| formula | method | remark | density (d) [g/cm^3] |
|---|---|---|---|
| glassy Sn–Ga–Zn–In–O (23.64 at.% Sn, 6.55 at.% Ga, 5.45 at.% Zn, 0.73 at.% In and 63.64 at.% O) | ML-r2SCAN+rVV10 | a learned potential made the glass | 6.3 |